crystal  symmetry  system  method  remark  result
BaNdMn<sub>2</sub>O<sub>6</sub>  P4/mmm, No. 123  -  ML-r²SCAN+U  -  ħω_p 3.55 eV
monoclinic Te<sub>2</sub>O<sub>5</sub>(001) with a rhombohedral La<sub>4</sub>Ti<sub>3</sub>O<sub>12</sub>(01-12) overlayer  -  -  ML-r²SCAN+rVV10  this method failed a lab check  W<sub>sep</sub> 1.37 J m-2
Ta<sub>2</sub>Se/MoS<sub>2</sub> monolayer contact  -  -  ML-r²SCAN+rVV10  -  work of adhesion W<sub>adh</sub> for rigid separation 0.35 J m-2
LaRuSiAs  P4/nmm, No. 129  (101) slab  ML-DFT (r2SCAN)  -  surface energy γ 1.28 J m-2